crystal  functional  interface dipole (ID) [eV]
cubic Ir (111) grown on hexagonal ZnO (10-10)  ML-r2SCAN+rVV10  0.52
monoclinic La2SiO5 (010) grown on hexagonal BN (0001)  ML-r2SCAN+rVV10  -0.03
R-3m SrZrN2(10-14) on Fm-3m Na2Se(111), fit 2  ML-r2SCAN+rVV10  0.38
orthorhombic Ca2Si (001) grown on trigonal InSiTe3 (0001)  ML-r2SCAN+rVV10  -1.98
hexagonal Zr5Ge3 (10-10) grown on cubic InSb (110)  ML-r2SCAN+rVV10  -0.67
cubic BP (111)B grown on trigonal Ge2As2Te5 (0001)  ML-r2SCAN+rVV10  0.99
cubic CaF2 (111) grown on orthorhombic Zn2SnO4 (101) [spinel (111)]  ML-r2SCAN+rVV10  -0.40
Fm-3m NaCl(110) on Pnma Sb2Se3(100), fit 2  ML-r2SCAN+rVV10  -0.06
P63/mmc Er(10-10) on P63/mmc WSe2(0001)  ML-r2SCAN+rVV10  -0.70
hexagonal WS2 (0001) grown on orthorhombic GeAsSe (001)  ML-r2SCAN+rVV10  0.05
monoclinic Ag2SiS3 (001) grown on cubic BaZrO3 (100)  ML-r2SCAN+rVV10  0.88
TiSi2 (001) (Fddd) grown on cubic Li2Te (111)  ML-r2SCAN+rVV10  1.02
orthorhombic Ag2SeO4 (011) grown on rhombohedral NaLuS2 (10-14)  ML-r2SCAN+rVV10  0.24
trigonal MgO2H2 (0001) grown on tetragonal InGaSb2 (001) [zincblende (100)]  ML-r2SCAN+rVV10  -1.73
I4/mmm ZrH2(112) on Pnma CuSbS2(001)  ML-r2SCAN+rVV10  -1.57
P-3m1 Ni2In3(10-10) on P42/mnm TiO2(110)  ML-r2SCAN+rVV10  -0.85
Fd-3m Ge(100) on Cmc21 Si2N2O(110)  ML-r2SCAN+rVV10  -0.50
hexagonal BaAgP (0001) grown on cubic PbS (111)  ML-r2SCAN+rVV10  -1.59
cubic Mg2Ge (111) grown on cubic La2O3 (110)  ML-r2SCAN+rVV10  2.06
cubic YNiSb (110) grown on tetragonal Ba2ZnN2 (101)  ML-r2SCAN+rVV10  2.95
tetragonal CdZnTe2 (100) [zincblende (110)] grown on tetragonal ZnSnAs2 (110)  ML-r2SCAN+rVV10  -0.14
monoclinic TaSb2 (001) grown on rhombohedral AlF3 (01-12)  ML-r2SCAN+rVV10  -1.76
cubic Si (100) grown on orthorhombic BiInO3 (010)  ML-r2SCAN+rVV10  0.68
tetragonal BaSrTi2O6 (110) [perovskite (100)] grown on cubic SrTiO3 (110), lattice match 4  ML-r2SCAN+rVV10  0.19